Rough figures, taken from calculations and perturbed at random.

In approximate HSE06, the association energy (EF at the CBM, energy cost of separating the pair) associated with a complex of a gallium-on-arsenic antisite defect and sulfur on the arsenic site (GaAs–SAs) in zinc-blende GaAs is 0.51 eV.
Going by approximate HSE06, the association energy (EF at midgap, energy cost of separating the pair) for Sb on Ge's site next to Si on Ge's site in diamond-cubic Ge (Fd-3m) should be 0.0 eV.
The approximate HSE06 data give the association energy (F_O[1+] + Si_Hf[0] ⇌ (F_O-Si_Hf)[1+], energy cost of separating the pair) for a complex of fluorine on the oxygen site and silicon on the hafnium site (FO–SiHf) in HfZrO4 (#7, alloy in an ordered configuration) as about 0.7 eV.
[approximate PBE0] The association energy (P_Si[1+] + V_Zr[4−] ⇌ (P_Si-V_Zr)[3−], energy cost of separating the pair) for a complex of phosphorus on the silicon site and the zirconium vacancy (PSi–VZr) in ZrSiO4 (#141) (remark: P_Si–v_Zr can rearrange into a lower defect; v_Zr(-4) may not be converged) is about 1.60 eV.
Approximate r²SCAN association energy (V_Zn[2−] + V_Zn[2−] ⇌ (V_Zn-V_Zn)[4−], energy cost of separating the pair) for a vacancy of Zn next to a vacancy of Zn in InGaZnO4 (P2/m, an ordered alloy) (remark: v_Zn–v_Zn(-4) may not be converged; v_Zn–v_Zn can rearrange into a lower defect): -1.12 eV.
With approximate HSE06, the association energy (EF at the VBM, energy cost of separating the pair) for a complex of magnesium on the gallium site and oxygen on the arsenic site (MgGa–OAs) in zinc-blende GaAs is 1.47 eV.
Evaluating the association energy (Si_Y[1−] + Si_Y[1−] ⇌ (Si_Y-Si_Y)[2−], energy cost of separating the pair) for a complex of silicon on the yttrium site and silicon on the yttrium site (SiY–SiY) in cubic Y2O3 (#206) (remark: the host may rearrange around Si_Y–Si_Y(-2)) with approximate r²SCAN gives 0.63 eV.
Approximate r²SCAN puts the association energy (Na_Ca[0] + Y_Ca[1+] ⇌ (Na_Ca-Y_Ca)[1+], energy cost of separating the pair) for Na on Ca's site next to Y on Ca's site in CaF2 (Fm-3m) at about 0.06 eV.
Using approximate HSE06, we find that the association energy (EF at the VBM, energy cost of separating the pair) for a complex of arsenic on the silicon site and an interstitial hydrogen atom (As_Si–H_i) in 4H-SiC is about -0.19 eV.
For vanadium (V, which isn't a vacancy) on Si's site next to a vacancy of C in 4H-SiC (P63mc), we find the approximate r²SCAN association energy (vanadium_Si[0] + V_C[0] ⇌ (vanadium_Si-V_C)[0], energy cost of separating the pair) to be 1.7 eV.
Approximate HSE06 predicts the association energy (EF at the CBM, energy cost of separating the pair) for a complex of aluminum on the zinc site and nitrogen on the selenium site (AlZn–NSe) in zinc-blende ZnSe to be about 1.12 eV.
